# A fitted model's guesses for real and hypothetical materials (not simulated directly)

## a-Fe0.8W0.07B0.13
ML-r2SCAN results
remark: a learned potential made the glass
density: 8.64 g/cm³

## a-Fe0.73Hf0.05B0.22
ML-r2SCAN results
remark: a learned potential made the glass
density: 7.99 g/cm³

## amorphous Sb79Zn17Sn4 oxide
ML-r²SCAN+rVV10 results
remark: a learned potential made the glass
density: 5.87 g/cm³

## melt-quenched amorphous Al0.3Ta0.26La0.25Hf0.19O1.855
ML-r²SCAN+rVV10 results
remark: a learned potential made the glass
density: 6.72 g/cm³

## melt-quenched amorphous Zn0.7In0.17Al0.13O1.15
ML-r²SCAN+rVV10 results
remark: a learned potential made the glass
density: 5.49 g/cm³

## melt-quenched amorphous Si0.65Y0.28B0.07O1.825
ML-r²SCAN+rVV10 results
remark: a learned potential made the glass
density: 3.15 g/cm³

## amorphous Al54Co25Si21 oxynitride with 45% N
ML-r²SCAN+rVV10 results
remark: a learned potential made the glass
density: 3.56 g/cm³

## melt-quenched amorphous In0.48W0.45Sn0.07O2.21
ML-r²SCAN+rVV10 results
remark: a learned potential made the glass
density: 6.56 g/cm³

## melt-quenched amorphous Ge0.21Sb0.32Te0.38Se0.09
ML-r²SCAN+rVV10 results
remark: a learned potential made the glass
density: 5.67 g/cm³

## a-Al0.66La0.34
ML-r2SCAN results
remark: a learned potential made the glass
density: 4.66 g/cm³

## melt-quenched amorphous Si0.62Mg0.27B0.11O1.675
ML-r²SCAN+rVV10 results
remark: a learned potential made the glass
density: 2.44 g/cm³

## melt-quenched amorphous Ta0.65W0.31Al0.04O2.615
ML-r²SCAN+rVV10 results
remark: a learned potential made the glass
density: 6.52 g/cm³